crystal & symmetry & case & functional & remark & result \\
\hline
Tl2Rh3Ga & R-3m & - & ML-r2SCAN meta-GGA & - & shear modulus 51 GPa \\
amorphous Hf59Sr24Fe17 oxide & - & - & ML-r²SCAN+rVV10 & a learned potential made the glass & density ρ 7.50 g/cm3 \\
monolayer BiOBr on a Pt (111) electrode & - & - & ML-r²SCAN+rVV10 & - & unrelaxed W$_{sep}$ 0.48 J/m^2 \\
monolayer BiOI on a Pt (111) electrode & - & - & ML-r²SCAN+rVV10 with HSE06 band edges & this method failed a lab check & n-SBH -0.13 eV \\
monoclinic SbTe$_{2}$O$_{6}$ & C2/m & - & ML-r²SCAN+rVV10, from the Fermi surface & - & mean free-carrier plasma frequency ω$_{pl}$ 1.95 eV \\
trigonal Pt$_{10}$FeGa$_{2}$In$_{6}$Ti & P-3m1 & - & ML-r2SCAN meta-GGA & - & plasma frequency ω$_{p}$ 4.08 eV \\
fcc zinc & - & single iron impurity atom & ML-r2SCAN meta-GGA & - & enthalpy of solution from the pure element 0.48 eV \\
tetragonal GaInAg$_{2}$S$_{4}$ & I-4 & substitutional Mn on the Ga site (Mn$_{Ga}$) & ML-DD-RSH-CAM & further charges may be stable & (-1/0) CTL above the VBM 0.54 eV \\
orthorhombic SnCaSr & Pnma & substitutional Al on the Sn site (Al$_{Sn}$), Δμ at the growth limit of lowest defect ΔH$_{f}$ & ML-r²SCAN with HSE06 band edges & further charges may be stable & defect formation energy with E$_{F}$ halfway between the VBM and CBM 0.53 eV \\
monoclinic AuRaTeO$_{6}$ & C2 & - & ML-r2SCAN meta-GGA & - & electron effective mass m* 7.7 m_0 \\
β-Al$_{1.5}$In$_{0.5}$O$_{3}$/β-Al$_{0.75}$In$_{0.5}$Y$_{0.75}$O$_{3}$ interface grown on β-Ga$_{2}$O$_{3}$(−201) & - & - & an ML model of a dielectric-dependent hybrid + spin-orbit coupling & this method failed a lab check & ΔE$_{c}$ (β-Al$_{0.75}$In$_{0.5}$Y$_{0.75}$O$_{3}$ relative to β-Al$_{1.5}$In$_{0.5}$O$_{3}$) 0.23 eV \\
tetragonal AgRu$_{2}$Ir$_{2}$ & P4/mbm & - & ML-r2SCAN meta-GGA & - & ΔE$_{f}$ 0.16 eV atom⁻¹ \\
Ag3NbSe2S2 & Cmm2 & V on Nb's site & ML-HSE06 hybrid DFT & further charges may be stable & (-1/0) CTL above the VBM 1.38 eV \\
monoclinic WBiBaKO$_{6}$ & P2$_{1}$/m & substitutional N on the O site (N$_{O}$) & an ML model of the study of a defect (r²SCAN, against HSE06's band edges) & further charges may be stable & defect formation energy at mid-gap under the most favorable growth conditions 2.59 eV \\
orthorhombic HfPbAc(1 1 1) & Cmcm & - & ML-r2SCAN meta-GGA & - & surface energy σ 0.94 J/m^2 \\
tetragonal Pd$_{3}$GaCu$_{4}$Sr$_{2}$ & P-4m2 & - & ML-r2SCAN meta-GGA & - & plasma frequency ω$_{p}$ 4.33 eV \\
As11H15N3O3Se & P-1 & - & ML-r²SCAN+rVV10 & - & ΔE$_{f}$ -0.31 eV atom⁻¹ \\
HfO$_{2}$ with a Pb$_{3}$Ga metal gate & - & - & ML-r2SCAN meta-GGA & a learned potential made the glass; this method failed a lab check & Φ$_{m}$,eff 4.06 eV \\
monolayer HfSe2 on NiTe2 & - & - & ML-r²SCAN+rVV10 & - & unrelaxed W$_{sep}$ 0.28 J/m^2 \\
Gd3Ga & Pm-3m & - & ML-r2SCAN meta-GGA & without LO-TO splitting & maximum zone-center phonon frequency (no LO-TO splitting) 142 1/cm \\
monolayer PbI$_{2}$ on an AuIn$_{2}$ (111) electrode & - & - & ML-r²SCAN+rVV10 & - & unrelaxed W$_{sep}$ 0.25 J/m^2 \\
rhombohedral Pt$_{2}$FrTe$_{3}$ & R-3m & - & ML-HSE06 hybrid DFT & - & estimated bandgap 1.11 eV \\
monoclinic CrAlHf$_{3}$N$_{6}$ & C2 & N-site vacancy (V$_{N}$) & ML-HSE06 hybrid DFT & further charges may be stable & (0/+1) CTL above the VBM 2.06 eV \\
body-centered cubic niobium & - & single manganese impurity atom & ML-r2SCAN meta-GGA & - & enthalpy of solution from the pure element 0.19 eV \\